All values below are estimates from a machine-learned model of what the named method would give, not calculations or measurements. Some random noise has been added.

Q: What is the ML-estimated r2SCAN+rVV10 relaxed separation work for Ca(111)/TaN-ended ε-Fe2N-type Ta2N(-12-11) with an amount of N equivalent to 1.25 ML between film and substrate (remark: this method has passed no lab check, and failed one on pairs that react)? A: 2.8 J/m2.
ML-estimated HSE06 puts the interstitial binding energy (relative to the existing neutral cluster and a distant neutral interstitial, positive if bound) for a dopant-vacancy complex of composition TeV in Ge (Fd-3m) with a single Zn interstitial attached at about 4.10 eV.
With the ML-estimated HSE06 functional, the neutral binding energy (referenced to the two isolated neutral defects, positive if pairing is favoured) for a complex of a single Zn atom replacing Ce and one Al atom in an interstitial position at nearest-neighbour separation in fluorite CeO2 works out to 5.34 eV.
Result for one Mn atom in an interstitial position at the interface of Ti on Ge(110) (remark: an idealized interface), ML-estimated r2SCAN level, segregation energy per atom (most stable interface position minus a position inside the semiconductor): -3.2 eV.
Method: ML-estimated HSE06; property: binding energy (energy released when two neutral defects form a neutral pair); structure: C on the N sublattice next to a single Se atom replacing N in Si3N4 (P63/m); value: 4.40 eV.
With ML-estimated r2SCAN, the interfacial work of separation (both surfaces relaxed, impurity retained by the one that binds it more strongly) for Ni(111) in contact with Si3N4(0001) (α-silicon nitride structure) across an interface containing 7.7 Cl atoms per square nanometre (remark: not checked against measurements) is about 0.0 J/m².
The ML-estimated r2SCAN functional places the interface segregation energy (lowest-energy interface site minus semiconductor bulk site) for the Sc interstitial at the interface between Mo and SiGe(001) (remark: an idealized interface) at -2.5 eV.
This section concerns the nearest-neighbour configuration of Ag occupying one Ge site and a single S atom replacing Si in SiGe, whose binding energy (separated minus paired, all defects neutral) in ML-estimated HSE06 is about 2.2 eV.
Modelling the Re_Ga substitutional defect in the first coordination shell of the Zn_In substitutional defect in In0.5Ga0.5As, with In and Ga in alternate (001) planes (the real alloy is mostly random) with ML-estimated HSE06, one finds that the pairing energy (isolated neutral defects minus neutral pair, positive if bound) is about -0.18 eV.
Turning to a vacancy left by a missing As atom directly beside substitutional Zn on the In site in InGaAs2, the ML-estimated HSE06 pair dissociation energy (energy needed to split the neutral pair into isolated neutral defects) amounts to about 0.6 eV.
Using ML-estimated r2SCAN, we find that the segregation energy (energy change on moving the dopant from inside the semiconductor to its most stable interface site) for the amorphous Zr0.7La0.3O1.85/Si(001) interface with a single C atom replacing Si (remark: an idealized interface; a learned potential made the glass) is -1.3 eV.
Turning to the nearest-neighbour pair of Sr occupying one Si site and substitutional S on the Ge site in SiGe (remark: all defects neutral), the ML-estimated HSE06 pairwise binding energy amounts to 2.94 eV.
The ML-estimated HSE06 pair binding strength (energy by which the neutral pair lies below its separate neutral constituents) for interstitial Nb as a nearest neighbour of an interstitial Mo atom in ZrSiO4 (I41/amd) is 1.2 eV.
We report the ML-estimated r2SCAN interfacial segregation energy (energy at the preferred interface site, taking the semiconductor interior as zero) for Se on a host lattice site placed at the ScSi-on-Ge(001) interface (remark: an idealized interface) as about -2.8 eV.
